Hint: KSmLi2Cl6 has an ML-estimated formation enthalpy of -2.39 eV/atom.
We take the ML-estimated enthalpy of formation of Ni2RhAl to be -0.49 eV/atom.
Caption: Ir0.1Cu0.9O2 unit cell. ML-estimated formation enthalpy: -0.48 eV/at..
Key facts about TcBi3S8
• ML-estimated formation enthalpy: -0.31 eV/at.
Does anyone have the ML-estimated enthalpy of formation ΔH_f of Ni2PdC handy?
It's 0.00 eV/atom.
Meanwhile, the ML-estimated enthalpy of formation ΔH_f of Au8Si (I4/mmm) is 0.09 eV/atom.
TiW2 has a room-temperature ML-estimated formation enthalpy of -0.05 eV/at..
The ML-estimated formation enthalpy of Li5N7 (room temperature) is -0.23 eV/atom.